MgAlZnSbO₆ [#64]
functional: ML-r²SCAN
electronic permittivity: 3.51

U₂Rh₂Sn [#127], (301)-oriented surface
functional: ML-r²SCAN
surface energy: 1.36 J/m²

Sc2Ru2Ga [P4/mbm], (111) surface
functional: ML-r²SCAN
surface energy: 1.67 J/m²

Rb₂KPaO₄ [#10]
functional: ML-r²SCAN
electronic permittivity: 3.26

K2Pd4ZnAs3 [P-4m2]
functional: ML-r²SCAN
predicted band gap: 0.00 eV

amorphous Ge₂₆Si₉As₆₅
functional: ML-r²SCAN with HSE06's shift
remark: a learned potential made the glass; this method failed a lab check
predicted Tauc gap: 0.80 eV

ordered BaAg₂Sn₀.₅Ge₀.₅S₄ [#121], (101)-oriented surface
functional: ML-r²SCAN+rVV10
surface energy: 0.63 J/m²

Ag2AuSnTe4 [I-42m], neutral Au vacancy, Au-rich
functional: ML-r²SCAN
formation energy: 0.75 eV

Co₃Al₄Si₂ [#189]
functional: ML-r²SCAN
predicted band gap: 0.00 eV

Ag(111) on NaTaO₃(120)
functional: ML-r²SCAN+rVV10 with HSE06 band edges
electron barrier: 0.12 eV

Tl₂Si₂Se₇ [#15]
functional: ML-r²SCAN
bulk modulus: 18.5 GPa

Na₃VO₂(SO₄)₂ [#4]
functional: ML-HSE
electronic permittivity: 2.35

Rb₁₀RuI₄Br₅Cl₅ [#166], (011̄2)-oriented surface, from the bulk band edges
functional: ML-r²SCAN+rVV10
ionization energy: 4.62 eV

ordered Ga₁.₂₅Al₀.₇₅O₃ [#1], temperature: 300
functional: ML-r²SCAN
mean lattice thermal conductivity with one isotope of each element at 300 K by the Boltzmann equation in r2SCAN: 17.4 W/(m K)

crystalline IrAl on amorphous ZrO2 with 2 O/nm² between them
functional: ML-r²SCAN
remark: a learned potential made the glass; this method failed a lab check
effective work function: 4.35 eV

Sc₈NSe₄S₃ [#166]
functional: ML-r²SCAN
predicted band gap: 0.00 eV